Y₄Te₃Br₅ (space group P1, No. 1) | ML-r2SCAN+D4 | bulk modulus: 19.8 GPa
amorphous Ga₃₂In₇Ge₂₃Se₃₈ | ML-r2SCAN+rVV10 (remark: a learned potential made the glass) | E_form: -0.31 eV atom⁻¹
CeSi₇O₁₆ (space group P1, No. 1), at 300 K | ML-r²SCAN | κ_lat without phonon-isotope scattering: 2.41 W/mK
LaYb7In23Ag5 (space group Pm-3) | ML-r²SCAN | estimated band gap E_g: 0.00 eV